Estimates from a network trained on simulations for known or invented materials

PtIn6Si2O9 (Fm-3m) was studied in ML-r2SCAN, where its effective mass of holes equals 4.1 mₑ.
Within ML-r2SCAN, AgZrO4F (C2/m) is found to have an effective mass of holes of 2.02 mₑ.
SnZn2O4 (P21/c) was studied in ML-r2SCAN, where its effective mass of holes equals 3.3 mₑ.
CaGdO(BO3) (Pnma) was studied in ML-r2SCAN, where its effective mass of holes equals 2.72 mₑ.
Within ML-r2SCAN, Sr5V3O12F (P63/m) is found to have an effective mass of holes of 15.3 mₑ.
lutetium borate (Pnma) was studied in ML-r2SCAN+U, where its effective mass of holes equals 2.31 mₑ.
Within ML-r2SCAN, Rb3ZnH5 (I4/mcm) is found to have an effective mass of holes of 1.22 mₑ.
CsCl4 (P21/c) was studied in ML-r2SCAN+rVV10, where its effective mass of holes equals 7.5 mₑ.
Within ML-r2SCAN, YGaO3 (Pnma) is found to have an effective mass of holes of 2.90 mₑ.
Within ML-r2SCAN, Sr3In2N4 (C2/c) is found to have an effective mass of holes of 0.93 mₑ.
C8H11N4RbO8 (P-1) was studied in ML-r2SCAN+rVV10, where its effective mass of holes equals 15.8 mₑ.
Within ML-r2SCAN, PbLa3VO8 (Cmcm) is found to have an effective mass of holes of 3.6 mₑ.
AgH18C19I2N6 (C2/m) was studied in ML-r2SCAN+rVV10, where its effective mass of holes equals 4.3 mₑ.
Within ML-r2SCAN, LiPaPN (P4/nmm) is found to have an effective mass of holes of 0.38 mₑ.
Within ML-r2SCAN, Sr2MoO5 (C2/m) is found to have an effective mass of holes of 4.2 mₑ.
K2MgWSi2O7F2 (P21/c) was studied in ML-r2SCAN, where its effective mass of holes equals 10.8 mₑ.
Mn2Co3W2C2O18 (Cc) was studied in ML-r2SCAN+U+rVV10, where its effective mass of holes equals 12.2 mₑ.
ordered Ba0.75Ca2.25AlO4F (P422) was studied in ML-r2SCAN, where its effective mass of holes equals 2.33 mₑ.
Within ML-r2SCAN+rVV10, CsCuGaAt5 (P3) is found to have an effective mass of holes of 2.25 mₑ.
lithium thiogallate (Pna21) was studied in ML-r2SCAN+rVV10, averaged at 300 K, where its mean hole effective mass mh* equals 1.18 mₑ.
Within ML-r2SCAN+rVV10, K4Y3ScS8 (R-3m) is found to have an effective mass of holes of 0.87 mₑ.
KHg(CN)2Cl·H2O (Pnma) was studied in ML-r2SCAN+rVV10, where its effective mass of holes equals 2.10 mₑ.
Within ML-r2SCAN, SrCa2PdO5 (Immm) is found to have an effective mass of holes of 1.75 mₑ.
Within ML-r2SCAN, Sr2ZnTeO6 (Fm-3m) is found to have an effective mass of holes of 1.47 mₑ.